Values estimated by a neural network for known or invented materials:

Ba$_{2}$TiSe$_{4}$ (No. 11), point defect $\mathrm{V_{Se}}$ by an ML model of the study of a defect (r2SCAN, against HSE06's band edges) (remark: further charges may be stable) -> defect formation energy (DFE) with E$_{F}$ at the center of the band gap, under defect-favoring growth conditions 1.6 eV